Machine-learned estimates follow: all values approximate what the named method would give, and none is a calculation or measurement. Some random noise has been added.

Using surrogate HSE06, we find that the pair dissociation energy (energy needed to split the neutral pair into isolated neutral defects) for B at an interstitial site paired with H on the O sublattice at nearest-neighbour distance in fluorite CeO2 is 1.7 eV.
Density functional theory with surrogate HSE06 puts the binding energy for Re on a host lattice site and substitutional Bi in adjacent positions in the silicon lattice (remark: all defects neutral) at 1.15 eV.
Property: interstitial detachment energy (cost of moving the added interstitial far from the cluster, all species neutral); system: interstitial vanadium bound to a cluster of one As substituted next to a vacancy in germanium; surrogate HSE06 value: 3.1 eV.
According to surrogate r2SCAN, the relaxed work of separation (cost per unit area of detaching the film, with the impurity on the more favourable face) for the RuAl(110)/orthorhombic perovskite-type YAlO3(100) boundary decorated with S impurities at 7.9e14 cm⁻² (remark: not checked against measurements) equals 0.1 J/m2.
Note that the surrogate r2SCAN+rVV10 film-substrate work of separation (including relaxation, with the impurity remaining on the surface where it is more stable) for the Pt(111)/rhombohedral trifluoride-type AlF3(01-12) interface with Mg at a coverage of 0.80 ML (remark: this method failed a lab check: a work of adhesion's change between two substrates) is about 0.9 J/m².
Modelling a complex of a single Hf atom replacing Ge and a vacancy left by a missing Ge atom at nearest-neighbour separation in SiGe, ordered as zinc blende (the real alloy is random) (remark: all defects neutral) with surrogate HSE06, one finds that the binding energy is 2.9 eV.
As for an interface holding 5.7e14 C atoms per square centimetre between W(110) and CuAl2-type Ta2B(101) (remark: not checked against measurements), the work of separation with surrogate r2SCAN comes out at 4.13 J/m2.
Note that the surrogate HSE06 neutral-pair binding energy for an extra Cu atom on the monolayer next to one Cl atom adsorbed on the sheet in monolayer MoSe2 is 2.8 eV.
The surrogate r2SCAN+rVV10 functional places the relaxed separation work (lower of the values for leaving the impurity on the film or on the substrate) for Al(001) bonded to molybdenum disilicide-type MoSi2(001) with 13.0 Cl atoms per square nanometre in between (remark: this method has passed no lab check, and failed one on pairs that react) at 1.65 J/m2.
If surrogate r2SCAN+rVV10 is used for an interface holding 2.1 atoms of H per square nanometre between Sr(001) and Ti-ended Mn5Si3-type Ti5Si3(0001) (remark: this method has passed no lab check, and failed one on pairs that react), the resulting relaxed adhesion energy (work per area to split the interface, minimized over which surface keeps the impurity) is 1.38 J/m².
Using surrogate HSE06, we find that the pair binding strength (energy by which the neutral pair lies below its separate neutral constituents) for the first-neighbour pair formed by an adsorbed Au atom and one vanadium atom adsorbed on the sheet in monolayer WSe2 is about 2.3 eV.
Based on surrogate HSE06, the defect-pair binding energy for Mo occupying one Ca site adjacent to Na at an interstitial site in fluorite CaF2 (remark: all defects neutral) is estimated at 0.53 eV.
What does surrogate HSE06 give for the pair binding energy (energy of the isolated neutral defects minus that of the neutral pair) of an interstitial Ni atom adjacent to substitutional Cr on the C site in diamond? about 4.8 eV.
